These calculated values have been blurred a little, so none is exact

approximate HSE06 predicts that selenium at a phosphorus site beside carbon substituting for phosphorus in zinc-blende InP has an energy lowering upon pairing, C_P(-1) + Se_P(+1) → C_P–Se_P(0) of -0.02 eV.

approximate HSE06 predicts that the Ca_Al-Ga_Al pair in wurtzite AlN has a complex binding energy for total charge -1 of -0.06 eV.

approximate HSE06 gives substitutional N on the O site with an extra Li atom between lattice sites as its nearest neighbour in quartz (SiO2) (P3221) a E_B (neutral) of 5.38 eV.

approximate HSE06 predicts that Mg on Si's site next to Si on N's site in β-Si3N4 has a binding energy, neutral complex from neutral partners of 5.75 eV.

approximate HSE06 gives Ti on the Zr sublattice immediately neighbouring substitutional Ca on the Zr site in monoclinic ZrO2 a binding energy (positive if they attract) (Ca_Zr(-2) + Ti_Zr(0) → Ca_Zr–Ti_Zr(-2)) of 0.51 eV.

approximate HSE06 gives a carbon atom occupying an aluminum site next to germanium in place of one aluminum atom in α-Al2O3 (remark: C_Al–Ge_Al(-4) can rearrange into a lower defect; C_Al–Ge_Al(-4) has rearranged away from the named sites; the host may rearrange around C_Al–Ge_Al(-4); C_Al–Ge_Al(-4) may not be converged; the host may rearrange around C_Al(-3)) a binding energy for C_Al(-3) + Ge_Al(-1) → C_Al–Ge_Al(-4) of 1.1 eV.

approximate HSE06 gives a Ta atom occupying a Hf site beside a La_Zr substitution in Hf0.5Zr0.5O2 in hafnia's polar orthorhombic form, with Hf and Zr in alternate (001) planes (remark: some electrons of La_Zr–Ta_Hf(-4) may be the host's own; some electrons of Ta_Hf(-3) may be the host's own) a binding energy (positive if they attract) (La_Zr(-1) + Ta_Hf(-3) → La_Zr–Ta_Hf(-4)) of 0.12 eV.

approximate HSE06 predicts that the H_i defect with the H_i defect as its nearest neighbour in ZnTe (F-43m) has a binding energy (positive if they attract) (between neutral defects) of 3.49 eV.